These calculated values have been blurred a little, so none is exact

Crystal, Symmetry, System, Method, Remark, Result
wurtzite AlN, -, 1NN complex of substitutional Hf on the Al site with a vacant N site, approximate HSE06, -, location of ε(-1/-2) above the valence band edge 4.83 eV
2H-MoS2, P63/mmc, nearest-neighbor pair of a vacant Mo site and N on the S site, approximate HSE06, the host may rearrange around N_S–v_Mo(-2); the host may rearrange around N_S–v_Mo(-3); N_S–v_Mo(-3) may not be converged; N_S–v_Mo can rearrange into a lower defect, -2/-3 charge-state transition energy above the VBM 1.5 eV
bromellite (BeO), -, O vacancy adjacent to a vacant O site, approximate HSE06, v_O–v_O(-4) may not be converged, E(-2/-4) − E_VBM 8.41 eV
cubic BN, -, S_N-S_N pair, approximate HSE06, -, E(+2/0) − E_VBM 5.03 eV
4H-SiC, -, vacancy of Si next to interstitial H, approximate HSE06, v_Si–H_i can rearrange into a lower defect, ε(-2/-3) above the valence band maximum 2.84 eV
bixbyite Y2O3, -, substitutional Si on the Y site next to the Si-on-Y substitution, approximate HSE06, the host may rearrange around Si_Y–Si_Y(+4), +4/+3 ionization level above the VBM 0.01 eV
wurtzite GaN, -, vacant gallium site beside carbon on the gallium site, approximate HSE06, -, "-1/-2 level, VBM-referenced 1.76 eV"
2H-WSe2, -, W vacancy paired with the Mo-on-W substitution at nearest-neighbour distance, approximate HSE06, -, position of the -1/-2 level above the VBM 1.07 eV
"Hf0.5Zr0.5O2 in hafnia's polar orthorhombic form, with Hf and Zr in alternate (001) planes", -, 1NN complex of Si occupying one Hf site with the W_Hf substitutional defect, approximate HSE06, -, +3/+2 ionization level above the VBM 1.06 eV
monoclinic ZrO2, P21/c, Nb on Zr's site next to Sr on Zr's site, approximate HSE06, -, -1/-2 ionization level above the VBM 3.77 eV
m-HfO2, -, Ba atom occupying a Hf site paired with interstitial Li, approximate HSE06, at or just beyond a band edge in HSE06, -1/-3 level relative to the VBM 6.03 eV
α-quartz SiO2, -, nearest-neighbor pair of Mg replacing a Si atom and a C_O substitution, approximate HSE06, C_O–Mg_Si(-3) may not be converged; C_O–Mg_Si(-4) may not be converged, transition level above valence band (-3/-4) 7.01 eV
silicon, -, In at a Si site next to an In atom occupying a Si site, approximate HSE06, -, "0/-1 level, VBM-referenced 0.95 eV"
orthorhombic Si2N2O, -, single O vacancy directly beside the N-on-O substitution, approximate HSE06, at or just beyond a band edge in HSE06, energy of the -2/-3 transition above the valence band top 6.64 eV
beta-Si3N4, -, P on Si's site next to interstitial H, approximate HSE06, -, E(0/-2) − E_VBM 4.92 eV
zinc-blende GaP, -, oxygen on the phosphorus site next to oxygen at a phosphorus site, approximate HSE06, the host may rearrange around O_P–O_P(0), ε(0/-2) above the valence band maximum 2.49 eV
rhombohedral perovskite LaAlO3, -, Ca_La-N_O complex, approximate HSE06, -, transition level above valence band (+3/+2) 1.55 eV
α-Al2O3, -, Y_Al substitution paired with an Y_Al substitution, approximate HSE06, -, +1/0 charge-state transition energy above the VBM 0.64 eV
tungstenite (WS2), P63/mmc, vacancy left by a missing W atom immediately neighbouring a single W vacancy, approximate HSE06, v_W–v_W(-2) may not be converged; the host may rearrange around v_W–v_W(-1), location of ε(-1/-2) above the valence band edge 0.22 eV
bixbyite In2O3, -, first-neighbour pair formed by a single C atom replacing O and the C-on-O substitution, approximate HSE06, C_O–C_O(+6) may not be converged; a level of C_O–C_O may be missing, +6/+4 level relative to the VBM 0.18 eV
HfSiO4, I41/amd, Si in place of one Hf atom, approximate HSE06, -, (+1/0) level measured from the valence band maximum 0.41 eV
β-Ga2O3, -, first-neighbour pair formed by substitutional N on the O site and one Si atom in place of a host Ga atom, approximate HSE06, -, "+2/+1 level, VBM-referenced 0.95 eV"
cuprite (Cu2O), -, 1NN complex of the N-on-O substitution with substitutional N on the O site, approximate HSE06, -, transition level for 0/-1 relative to the VBM 0.79 eV
diamond, -, N_C substitution beside B on the C site, approximate HSE06, -, transition level above valence band (0/-1) 4.63 eV